Learned estimates of DFT results (not calculations)

crystal; symmetry; theory; static εr
Sm₂Lu₄Cd₄O₁₃; P1̄; ML-r²SCAN; 16.6
Ca₂NiUO₆; P2₁/c; ML-r²SCAN+U and HSE06; 14.5
Li₄TeO₅; P1̄; ML-r²SCAN; 14.4
Sc₂SiTe₅; P2/m; ML-r²SCAN and r²SCAN+rVV10; 14.6
Ti₂PoO₆; Pnma; ML-HSE; 88
SrCaZnNP; P3; ML-r²SCAN and r²SCAN+rVV10; 16.1
ZnF₂; I4₁/amd; ML-r²SCAN; 7.1
MgCaHgAs2; P21; ML-r²SCAN and r²SCAN+rVV10; 20.7
ZnAl₃As₃Se; Pmn2₁; ML-HSEsol; 10.0
NdCr(AsO₃)₂; R3̄; ML-r²SCAN+U, with HSE06's ε∞; 12.4
CdZrBr₆; P3̄1c; ML-r²SCAN+rVV10; 7.8
AlNiB3O7; P-43m; ML-r²SCAN+U and HSE06; 7.8
CsGaSe2; C2/c; ML-r²SCAN and r²SCAN+rVV10; 7.6
Ca6Y4Te3S9; P3; ML-r²SCAN+rVV10; 14.5
Li₄SmRe₂Bi₃O₁₅; P1̄; ML-r²SCAN+U and HSE06; 26.6
WSeO6; R-3; ML-HSE; 60.4
BaCa₃Zn₈W₄O₂₄; Aem2; ML-r²SCAN; 26.8
Sr₁₅Hf₆Zr₅Si₄O₄₅; P2₁2₁2; ML-r²SCAN; 26.6
YBi₃Te₆; P2₁/m; ML-r²SCAN and r²SCAN+rVV10; 35.4
TlB9H17C19S4Br7; P-1; ML-r²SCAN and r²SCAN+rVV10; 5.83
Fe₂GeO₄; Pnma; ML-r²SCAN+U and HSE06; 9.8
La₂SiS₄(CN₂); P1̄; ML-r²SCAN; 11.6
BeGeSbP; Cc; ML-r²SCAN; 13.2
Be₂GeS₄; I4̄2m; ML-B3LYP; 7.6
HoMnAs; F4̄3m; ML-r²SCAN; 22.2
ScIrSe; P213; ML-r²SCAN; 26.5
La₂C₂O₇; P1̄; ML-r²SCAN; 13.4
CoSbS; P213; ML-r²SCAN; 27.1
Li₂Hf₃ZrAl₃TePt₂; F4̄3m; ML-r²SCAN and r²SCAN+rVV10; 25.0
Ca₂TiO₄; Pbam; ML-HSE; 48.9
Lu4Al9In3O24; P2/c; ML-r²SCAN; 12.3
MgCa₂As₂; P3̄m1; ML-HSEsol; 17.0